Estimates for ideal, clean interfaces

formula & method & remark & work of separation [J/m²] \\
\hline
Zr5Ge3(10-10) (P63/mcm)/ThP(100) (Fm-3m) interface & ML-predicted r2SCAN+rVV10 & - & 2.5 \\
PtIn2(111) (Fm-3m)/Pd2B(010) (Pnnm) interface & ML-predicted r2SCAN+rVV10 & - & 2.1 \\
Ti2AlN(0001) (P63/mmc)/GeS(100) (Pnma) interface & ML-predicted r2SCAN+rVV10 & this method failed a lab check: work of separation & 2.9 \\
Ti3AlC(111) (Pm-3m)/CaMg2As2(0001) (P-3m1) interface & ML-predicted r2SCAN+rVV10 & this method failed a lab check: work of separation & 1.5 \\
Ta(110) (Im-3m)/BeO(11-20) (P63mc) interface & ML-predicted r2SCAN+rVV10 & this method failed a lab check: work of separation & 1.3 \\
Tl(0001)–layered boron nitride-structured BN(0001) interface & ML-predicted r2SCAN+rVV10 & this method failed its lab check & 0.4 \\
P63/mmc Ta2GaC(0001) on Cmcm Y3Ge4(001) & ML-predicted r2SCAN+rVV10 & - & 3.6 \\
Ta(111) (Im-3m)/MgGeP2(001) (I-42d) interface & ML-predicted r2SCAN+rVV10 & this method failed a lab check: work of separation & 3.9 \\
LaB6(111) (Pm-3m)/6H SiC(0001)B interface & ML-predicted r2SCAN+rVV10 & this method failed a lab check: work of separation & 3.6 \\
TiRu(100) (Pm-3m)/Nb2C(100) (Pnma) interface & ML-predicted r2SCAN+rVV10 & - & 4.7 \\
Fm-3m TaN(100) on I41/amd YPO4(110) & ML-predicted r2SCAN+rVV10 & this method failed a lab check: work of separation & 1.1 \\
Fm-3m ZrN(100) on Pm-3m YPt3(110) & ML-predicted r2SCAN+rVV10 & - & 3.2 \\
BN(110) (F-43m)/LiF(100) (Fm-3m) interface & ML-predicted r2SCAN+rVV10 & - & 0.4 \\
ZnTe(110) (F-43m)/MgGeAs2(001) (I-42d) interface & ML-predicted r2SCAN+rVV10 & - & 0.7 \\
MoSe2(0001) (P63/mmc)/AlSb(111)A (F-43m) interface & ML-predicted r2SCAN+rVV10 & - & 0.3 \\
La(001) on LaGaO3(010) (orthorhombic perovskite structure) & ML-predicted r2SCAN+rVV10 & this method failed a lab check: a work of adhesion's change between two substrates & 3.5 \\
Pb(111) (Fm-3m)/InGaN2(100) (Pmc21) [wurtzite (11-20)] interface & ML-predicted r2SCAN+rVV10 & this method failed a lab check: work of separation & 1.4 \\
Pnma Cr3C(001) on Pm-3m LaZn(100) & ML-predicted r2SCAN+rVV10 & - & 3.7 \\
Fd-3m LuRh2(100) on Pm-3m K3AuO(100) & ML-predicted r2SCAN+rVV10 & this method failed a lab check: work of separation & 1.3 \\
Pnma HfSi(001) on Im-3m Ta(110) & ML-predicted r2SCAN+rVV10 & - & 3.8 \\
Sb(0001)–YAlO3(001) interface & ML-predicted r2SCAN+rVV10 & this method failed a lab check: a work of adhesion's change between two substrates & 0.4 \\
Pmmn Ag3Sn(100) on P-3m1 MgCl2(0001) & ML-predicted r2SCAN+rVV10 & this method failed a lab check: work of separation & 0.2 \\
Rh2P(100) (Fm-3m)/Al(110) (Fm-3m) interface & ML-predicted r2SCAN+rVV10 & - & 5.2 \\
TiO2(101) (P42/mnm)/NbBO4(110) (I41/amd) interface & ML-predicted r2SCAN+rVV10 & - & 1.7 \\
P-6c2 BaTiSi3O9(0001) on Cmc21 Ag2GeS3(010) & ML-predicted r2SCAN+rVV10 & - & 1 \\
NdZn(110) (Pm-3m)/Nb3Sn(100) (Pm-3n) interface & ML-predicted r2SCAN+rVV10 & - & 2.8 \\
Tl(0001)–PbO(001) interface & ML-predicted r2SCAN+rVV10 & this method failed a lab check: a work of adhesion's change between two substrates & 0.4 \\
Pm-3m NdCd(110) on R-3c LaCuO3(01-12) & ML-predicted r2SCAN+rVV10 & - & 5.4 \\
YIr2(110) (Fd-3m)/TiAlN2(001) (P4/mmm) [rock salt (100)] interface & ML-predicted r2SCAN+rVV10 & - & 3.2 \\
Ccce AuSn4(010) on I213 Hg3S2Cl2(100) & ML-predicted r2SCAN+rVV10 & this method failed a lab check: work of separation & 0.7 \\
P213 RhSi(100) on R-3m PdCoO2(01-12) & ML-predicted r2SCAN+rVV10 & - & 2 \\
Pb(111) (Fm-3m)/BaZnOS(110) (Cmcm) interface & ML-predicted r2SCAN+rVV10 & this method failed a lab check: work of separation & 0.8 \\